README: all listed values are machine-learned estimates of what the stated method would give and should not be cited as calculations or measurements. Some random noise has been added.

The ML-estimated r2SCAN result for the segregation energy per atom (most stable interface position minus a position inside the semiconductor) of a single W interstitial at an interface site in the Y/SiGe(001) stack (remark: an idealized interface) is about -3.43 eV.
ML-estimated r2SCAN predicts the segregation energy per dopant atom for one Sb atom in place of a host Si atom at the plane of contact between Zr2Si (relaxed from COD 2310931) and Si(111) (remark: an idealized interface) to be -0.7 eV.
In the case of Se on a host lattice site at the interface of RhSi on Ge(001) (remark: an idealized interface), the segregation energy (best interface site versus semiconductor bulk, negative values favour pile-up) from ML-estimated r2SCAN is about -1.7 eV.
Next is interstitial O at the plane of contact between V4As3 (relaxed from COD 1527137) and Si(111) (remark: an idealized interface), where ML-estimated r2SCAN puts the segregation energy per atom (most stable interface position minus a position inside the semiconductor) at about -0.36 eV.
For an extra Mn atom between lattice sites placed at the BaGe-on-Si(111) interface (remark: an idealized interface), ML-estimated r2SCAN gives the interfacial dopant segregation energy as -0.78 eV.
The predicted interfacial segregation energy (energy at the preferred interface site, taking the semiconductor interior as zero) for As substituting for Ge at the interface of Ge(001) with an overlayer of CoSi2 (remark: an idealized interface), using ML-estimated r2SCAN, is -1.30 eV.
The segregation energy (best interface site versus semiconductor bulk, negative values favour pile-up) for a single W interstitial at the interface of Cu3Se2 (relaxed from COD 9009856) on Si(001) (remark: an idealized interface), according to ML-estimated r2SCAN, is about -0.7 eV.
With the ML-estimated r2SCAN functional, the segregation energy (negative when the best interface site is more stable than a site inside the semiconductor) for Ge on a host lattice site at the Si(001) face beneath a layer of amorphous Ta0.7Ga0.3O2.2 (remark: an idealized interface; a learned potential made the glass) works out to 0.2 eV.
At the ML-estimated r2SCAN level, the bulk-to-interface transfer energy (dopant energy at the best interface site minus that in the semiconductor) for interstitial Ru at the amorphous Y0.6B0.4O1.5/Si(001) interface (remark: an idealized interface; a learned potential made the glass) is -0.7 eV.
